{"compound": "(01-12) FeYO3 surface", "space_group": "R32", "method": "ML-r²SCAN", "surface energy [J/m²]": 1.19}
{"compound": "ordered AgIn0.5Al0.5Te2", "space_group": "I-4", "system": "Mg_In defect", "method": "ML-r2SCAN+rVV10 with HSE06 band edges", "remark": "further charges may be stable", "transition level above valence band (0/-1) [eV]": 0.04}
{"compound": "(311) Y3IrIn surface", "space_group": "Fmmm", "method": "an ML model of the study of adsorption in HSE06 (starting from r2SCAN's structures)", "adsorption energy of H by HSE06 [eV]": -1.03}
{"compound": "(101) YHg5Al7 surface", "space_group": "Imm2", "method": "ML-r²SCAN", "surface energy [J/m²]": 0.57}
{"compound": "ZnO(10-10) with a TaNi3 overlayer", "method": "ML-r²SCAN", "interface energy [J/m²]": 1.17}
{"compound": "RhPdZn11", "space_group": "C2/m", "method": "ML-r²SCAN", "plasma frequency [eV]": 5.50}
{"compound": "P-6m2 GaSe(0001) on Pnma Sb2Se3(100)", "method": "ML-r2SCAN+rVV10 with HSE06 band edges", "valence offset (film less substrate) [eV]": -0.03}
{"compound": "Ba2ZrO4(001)/CoSb3(110) heterojunction", "method": "ML-r2SCAN+rVV10 with HSE06 band edges", "valence offset (film less substrate) [eV]": -2.56}
{"compound": "Yb2MgBe2Si2O10", "space_group": "P2_1", "method": "ML-r²SCAN", "estimated band gap [eV]": 0.67}
{"compound": "La2Ni2Au", "space_group": "Cmmm", "method": "ML-r²SCAN", "estimated band gap [eV]": 0.00}
{"compound": "Mg0.1875Zn0.8125Se/Mg0.75Hg0.25S, pseudomorphic on InP(110)", "method": "ML-HSE06 + SOC", "remark": "this method failed a lab check", "electron barrier from the first layer into the second [eV]": -0.19}
{"compound": "NaSbO3/KNb0.5Ta0.5O3, pseudomorphic on NaNbO3(001)", "method": "an ML model of a dielectric-dependent hybrid + SOC", "remark": "this method failed a lab check", "hole barrier from the first layer into the second [eV]": -0.72}
{"compound": "InGaN2(010) [wurtzite (10-10)]/TeO2(110) heterojunction", "method": "ML-r2SCAN+rVV10 with HSE06 band edges", "valence offset (film less substrate) [eV]": 0.73}
{"compound": "Sc3Ga3TeO12", "space_group": "R-3", "method": "ML-r²SCAN", "mean linear thermal expansion at 300 K [ppm/K]": 6.4}
{"compound": "(110) Sr3Sn2As4 surface", "space_group": "C2/c", "system": "from the bulk band edges", "method": "ML-HSE06", "ionization potential [eV]": 3.95}
{"compound": "(100) Ni2TaO3N surface", "space_group": "Cmcm", "system": "from the bulk band edges", "method": "ML-HSE06", "ionization potential [eV]": 6.37}